Predictions of a model fitted to DFT for real and hypothetical materials:

ML-r²SCAN+rVV10 gives In(101) on ZrSi(210) (FeB structure) (remark: this method failed a lab check) an interfacial work of separation of 1.63 J/m^2.
ML-r²SCAN+rVV10 predicts that Au(111) on KBr(110) (rock salt structure) (remark: this method failed a lab check) has an interfacial work of separation of 0.44 J/m^2.
ML-r²SCAN+rVV10 gives the MnP-type palladium monosilicide (111)/AgMg(110) interface (remark: this method failed a lab check) an interfacial work of separation of 2.18 J/m^2.
ML-r²SCAN+rVV10 gives the Re-terminated rhenium diboride-type rhenium diboride (0001)/cobalt aluminide (110) interface (remark: this method failed a lab check) an interfacial work of separation of 4.78 J/m^2.
ML-r²SCAN+rVV10 predicts that the germanium dioxide (100) (rutile type)/CuPd(110) interface (remark: this method failed a lab check) has an interfacial work of separation of 0.74 J/m^2.
ML-r²SCAN+rVV10 predicts that the rock salt-type lithium chloride (110)/yttrium(0001) interface (remark: this method failed a lab check) has an interfacial work of separation of 0.74 J/m^2.
ML-r²SCAN+rVV10 predicts that the Pd-terminated delafossite-type PdCoO2(0001)/AgMg(110) interface (remark: this method failed a lab check) has an interfacial work of separation of 4.10 J/m^2.
ML-r²SCAN+rVV10 predicts that the rhombohedral trifluoride-type aluminum fluoride (01−12)/cadmium(0001) interface (remark: this method failed a lab check) has an interfacial work of separation of 0.27 J/m^2.
ML-r²SCAN+rVV10 predicts that the orthorhombic perovskite-type strontium hafnate (001)/rhodium(001) interface (remark: this method failed a lab check) has an interfacial work of separation of 1.80 J/m^2.
ML-r²SCAN+rVV10 gives the scheelite-type barium tungstate (101)/lead(111) interface (remark: this method failed a lab check) an interfacial work of separation of 0.32 J/m^2.
ML-r²SCAN+rVV10 predicts that the CrB-type niobium monoboride (010)/iridium(111) interface (remark: this method failed a lab check) has an interfacial work of separation of 5.44 J/m^2.
ML-r²SCAN+rVV10 gives Fe(110) on YOF(0001) (rhombohedral oxyfluoride structure) (remark: this method failed a lab check) an interfacial work of separation of 0.56 J/m^2.